# A fitted model's guesses for known or invented materials (not simulated directly)

* Y2Rh7Al3 [P2/m]: ML-r2SCAN highest plasma frequency 4.1 eV
* Y2CuS3Ga4 [P-4m2, no. 115]: ML-r2SCAN highest plasma frequency 4.7 eV
* Mg2Sc2Sn2O [I4/mmm, no. 139]: ML-r2SCAN highest plasma frequency 2.1 eV
* Ca12CoSi5Ni3 [P-62m, no. 189]: ML-r2SCAN highest plasma frequency 2.5 eV
* TaPd5Al2 [I4/mmm, no. 139]: ML-r2SCAN highest plasma frequency 3.9 eV
* Co5Ca4 [I4/mmm]: ML-r2SCAN highest plasma frequency 3.1 eV
* TiRhBaIn [I-4m2, no. 119]: ML-r2SCAN highest plasma frequency 2.5 eV
* Sr3Ag9Zn2 [Immm, no. 71]: ML-r2SCAN highest plasma frequency 5.0 eV
* Y6Si5S [C2/m, no. 12]: ML-r2SCAN+rVV10 highest plasma frequency 3.0 eV
* ZnGaAg2Au2 [Fmmm]: ML-r2SCAN highest plasma frequency 7.6 eV
* IrCuIn [I-42m, no. 121]: ML-r2SCAN highest plasma frequency 5.1 eV
* CrZrCu [C2/m, no. 12]: ML-r2SCAN highest plasma frequency 3.1 eV